Learned estimates of DFT results

With ML-r2SCAN+rVV10, we obtain for the (0001) surface of Ba3MgSb2Se3 in P63/mcm a surface energy σ of 0.58 J m⁻².

Calculations on the (331) facet of KGaF<sub>3</sub> in Fm-3m, no. 225 with ML-r2SCAN+rVV10 yield a surface energy σ of 0.34 J m⁻².

With ML-r²SCAN, we obtain for the (111) facet of Cu<sub>2</sub>TiPb in P4/mmm, no. 123 a surface energy σ of 0.96 J m⁻².

With ML-r²SCAN, we obtain for the (11-21) facet of CrAlB<sub>4</sub> in P31m, no. 157 a surface energy σ of 2.04 J m⁻².